Machine-learning estimates, not calculations

Compound; Functional; Remark; Work of separation W_sep [J m⁻²]
R-3m Ti5Al2C3(0001) on P63/mmc Zr2N2S(0001); estimated r2SCAN+rVV10; this method failed a lab check: work of separation; 3.48
Fm-3m YSb(100) on R-3m MgCN2(01-12); estimated r2SCAN+rVV10; this method failed a lab check: work of separation; 0.45
cubic V3Sb (110) covered by cubic Al (111); estimated r2SCAN+rVV10; -; 4.71
monoclinic Al2O3 (100) covered by rhombohedral CaSnO3 (01-12); estimated r2SCAN+rVV10; -; 1.58
trigonal TiS2 (0001) covered by cubic CdS (100); estimated r2SCAN+rVV10; -; 0.33
rhombohedral RhF3 (01-12) covered by orthorhombic Pd3S (001); estimated r2SCAN+rVV10; this method failed a lab check: work of separation; 1.41
tetragonal Tb2O2Te (101) covered by rhombohedral NaYS2 (0001); estimated r2SCAN+rVV10; -; 1.16
cubic K (110) covered by tetragonal TiH2 (101); estimated r2SCAN+rVV10; -; 0.64
cubic ZrCoBi (110) covered by tetragonal CuGaSe2 (110); estimated r2SCAN+rVV10; -; 1.35
cubic Ca4Al6O13 (100) covered by cubic MgO (100); estimated r2SCAN+rVV10; -; 0.78
Fm-3m HfC(100) on P-421c Pd4S(001); estimated r2SCAN+rVV10; -; 3.1
cubic Cs2ZrCl6 (110) covered by orthorhombic Pd7Se4 (010); estimated r2SCAN+rVV10; this method failed a lab check: work of separation; 0.36
orthorhombic AuSn4 (110) covered by cubic ScAl3 (110); estimated r2SCAN+rVV10; -; 1.89
tetragonal Co2B (101) covered by cubic LaSn3 (111); estimated r2SCAN+rVV10; -; 2.78
orthorhombic BaZnOS (110) covered by tetragonal RbAlF4 (100); estimated r2SCAN+rVV10; -; 0.59
tetragonal TiAlN2 (110) [rock salt (100)] covered by cubic Co2MnGe (110); estimated r2SCAN+rVV10; -; 2.47
orthorhombic Bi2O2S (110) covered by orthorhombic KNbO3 (100); estimated r2SCAN+rVV10; -; 0.42
La (001)/Y2SiO5 (001) (X2 oxyorthosilicate structure) interface; estimated r2SCAN+rVV10; this method failed a lab check: a work of adhesion's change between two substrates; 1.38
cubic Fe (110) covered by cubic Mo3Ga (111); estimated r2SCAN+rVV10; -; 4.61
trigonal CaCd2P2 (0001) covered by hexagonal Ru7B3 (0001); estimated r2SCAN+rVV10; this method failed a lab check: work of separation; 2.86
monoclinic MgV2O6 (10-1) covered by monoclinic Nb2O5 (001); estimated r2SCAN+rVV10; -; 0.7
P63/mmc Ho(10-10) on Cmcm HfGe2(001); estimated r2SCAN+rVV10; -; 2.94
cubic ZrIr3 (111) covered by cubic Al (111); estimated r2SCAN+rVV10; -; 4.91
orthorhombic Mg2PN3 (100) covered by tetragonal TiAl3 (101); estimated r2SCAN+rVV10; this method failed a lab check: work of separation; 1.66
cubic Co2FeAl (100) covered by hexagonal Ti3SiC2 (0001); estimated r2SCAN+rVV10; -; 5.34
cubic LaAlO3 (100) covered by tetragonal Mn2Au (001); estimated r2SCAN+rVV10; this method failed a lab check: work of separation; 1.83
tetragonal CoPt (101) covered by orthorhombic PtSi (100); estimated r2SCAN+rVV10; -; 3.3
Fm-3m HgPo(100) on Fm-3m ThSe(100); estimated r2SCAN+rVV10; -; 1.74
tetragonal Cu2ZnSnSe4 (100) covered by cubic TaC (100); estimated r2SCAN+rVV10; this method failed a lab check: work of separation; 0.91
orthorhombic CsCuO (110) covered by hexagonal MoSe2 (0001); estimated r2SCAN+rVV10; -; 0.29
P63/mmc AuSn(0001) on Pm-3m FeNi3(111); estimated r2SCAN+rVV10; -; 2.76
cubic GaAs (110) covered by cubic Cs2PtCl6 (110); estimated r2SCAN+rVV10; -; 0.25